Estimates from a network trained on simulations for materials that may not exist (not calculations)

With ML-r2SCAN meta-GGA, we obtain for Hf3BSe3 [P21/m] a predicted band-gap energy of 0.00 eV.

With ML-DFT-LDA, we obtain for ordered Pu12SbTe3.5Se0.5S7 [P-3m1] a predicted band-gap energy of 0.00 eV.